Surrogate-model predictions

film of D0a TaNi₃(010) on tetragonal NbAs(001); surrogate r²SCAN+rVV10; work of separation 4.7 J/m²
Sr(001) coating on Ti-terminated Ti₅Si₃(101̄1); surrogate r²SCAN+rVV10 (remark: this method has passed no lab check, and failed one on pairs that react); work of separation 1.7 J/m²
Cmcm FeAl6(100) on Fm-3m ErSb(100); surrogate r²SCAN+rVV10; work of separation 1.4 J/m²
P-3m1 SiTe2(0001) on Pnma PdSi(111); surrogate r²SCAN+rVV10; work of separation 1.2 J/m²
film of monoclinic MoO₂(101̄) on hexagonal Co(0001); surrogate r²SCAN+rVV10; work of separation 2.1 J/m²
film of cubic NdB₆(111) on bcc Li(111); surrogate r²SCAN+rVV10; work of separation 1.5 J/m²
film of TiSi2-type RuAl₂(101) on orthorhombic Sr₂Si(001); surrogate r²SCAN+rVV10; work of separation 1.7 J/m²
film of hexagonal Hf₅Si₃(101̄0) on rhombohedral TiNb₃O₆(101̄1); surrogate r²SCAN+rVV10 (remark: this method failed a lab check: work of separation); work of separation 2.6 J/m²
film of hexagonal AuSn(0001) on orthorhombic Ag₂SO₄(001); surrogate r²SCAN+rVV10 (remark: this method failed a lab check: work of separation); work of separation 0.9 J/m²
Cmcm YGe3(001) on R-3 CrGeTe3(0001); surrogate r²SCAN+rVV10 (remark: this method failed a lab check: work of separation); work of separation 0.5 J/m²
film of MoSi2-type OsAl₂(001) on zircon-type HfSiO₄(110); surrogate r²SCAN+rVV10; work of separation 1.3 J/m²
film of rhombohedral Sb(0001) on cubic BaNbO₃(111); surrogate r²SCAN+rVV10; work of separation 1.5 J/m²
film of tetragonal ZnSnAs₂(110) on cubic Mg₂Sn(110); surrogate r²SCAN+rVV10; work of separation 1.1 J/m²
film of hexagonal WC(112̄0) on fcc Ag(111); surrogate r²SCAN+rVV10; work of separation 2.6 J/m²
Pm-3n V3Si(100) on I4/mcm Ir3Si(001); surrogate r²SCAN+rVV10; work of separation 5.8 J/m²
film of Heusler Co₂FeSi(110) on monoclinic Cu₂SnS₃(010); surrogate r²SCAN+rVV10 (remark: this method failed a lab check: work of separation); work of separation 2.5 J/m²
film of hexagonal Co(101̄0) on tetragonal Nb₄O₅(100); surrogate r²SCAN+rVV10; work of separation 3.7 J/m²
film of hexagonal PtSn(101̄0) on orthorhombic PtSi(101); surrogate r²SCAN+rVV10; work of separation 1.8 J/m²
film of cubic TiN(100) on hexagonal WC(101̄1); surrogate r²SCAN+rVV10; work of separation 2.8 J/m²
film of cubic HfN(100) on γ′-Cu₃Al(001); surrogate r²SCAN+rVV10; work of separation 2.3 J/m²
film of cubic LuRh₂(100) on orthorhombic HfSi(110); surrogate r²SCAN+rVV10; work of separation 3.8 J/m²
film of fcc Au(111) on orthorhombic CaAg(111); surrogate r²SCAN+rVV10; work of separation 2.3 J/m²
film of cubic BaO(100) on cubic Li₂S(110); surrogate r²SCAN+rVV10; work of separation 0.7 J/m²
film of orthorhombic PdSi(011) on hexagonal Ru₂B₃(101̄2); surrogate r²SCAN+rVV10; work of separation 3.2 J/m²